Learned estimates of DFT results.

[ML-r2SCAN] Mg1 Nd2 (Cmcm): wavelength of the dip in reflectivity = 539 nm
[ML-r2SCAN] Cr1 Ni1 Pd4 (C2/m): imaginary part of the dielectric constant at a wavelength of 633 nm = 21.9